1. monoclinic InMoO4F [C2/m, #12]: ML-DFT-r2SCAN distance to the next valence band 0.02 eV
2. orthorhombic Dy2HfS5 (dysprosium hafnium sulfide) [Pnma, #62]: ML-DFT-r2SCAN distance to the next valence band 0.19 eV
3. Cs4CeTl2PbBr14 [P-1]: ML-r2SCAN+rVV10 distance to the next valence band 0.37 eV
4. monoclinic Zn3SSe2 [Cc, #9]: ML-r2SCAN+rVV10 distance to the next valence band 0.00 eV
5. PrPO4 [I41/amd]: ML-DFT-r2SCAN distance to the next valence band 0.01 eV
6. Fr2PdTe2 [Immm]: ML-r2SCAN+rVV10 distance to the next valence band 0.19 eV
7. monoclinic AgSr(SO4)F [C2/c, #15]: ML-DFT-r2SCAN distance to the next valence band 0.04 eV
8. FrNH [P1]: ML-r2SCAN+rVV10 distance to the next valence band 0.50 eV